# ML estimates (not first-principles results)

LuBiTi2O7 in P-31c; ML-DFT-HSE06; predicted band gap: 3.76 eV
AgAlSnS4 in I-4, vacant S site (VS), growth conditions most conducive to defect formation; ML-r²SCAN with HSE06 band edges (remark: further charges may be stable); formation energy (EF = Eg/2): 1.48 eV
CaO in Fm-3m, Li on Ca's site, in the growth that favours it most; ML-r²SCAN with HSE06 band edges (remark: further charges may be stable); formation energy (EF = Eg/2): -0.11 eV
Tl3V2OsO12 in P21; ML-DFT-HSE06; predicted band gap: 1.47 eV
SrLa15Ni8O32 in P1; ML-r²SCAN+U (remark: without LO-TO splitting); maximum zone-center phonon frequency (no LO-TO splitting): 631 cm^-1
MgCoPdO4 in P4_12_12; ML-r²SCAN+U; hole effective mass: 6.5 m₀
lead zirconate/lanthanum indate heterostructure, pseudomorphic on PbSnO3(001); an ML model of a dielectric-dependent hybrid with spin–orbit coupling (remark: this method failed a lab check); conduction-band edge of LaInO3 above that of PbZrO3: 0.73 eV
LaLiTa2O7(118) in I-4m2; ML-DFT-r2SCAN; VBM depth below vacuum: 6.39 eV